Compound & Symmetry & Functional & Remark & Result \\
\hline
β-(AlxGa1−x)2O3 (x = 0.125)–β-(InxGa1−x)2O3 (x = 0.25) heterointerface, coherently strained to (010)-oriented β-Al0.75In0.5Ga0.75O3 & - & an ML model of a dielectric-dependent hybrid + spin-orbit coupling & this method failed a lab check & conduction band offset Ec(β-In0.5Ga1.5O3) − Ec(β-Al0.25Ga1.75O3) -0.63 eV \\
TlY4InTe8 & R-3m & ML-PBEsol & - & electrical resistivity at 300 K 89 micro-ohm cm \\